Machine-learning estimates, not calculations

Crystal & Method & Work of separation [J/m²] \\
\hline
BaF2 (110) on top of SiC (110) [F-43m] & ML-r²SCAN+rVV10 & 1.3 \\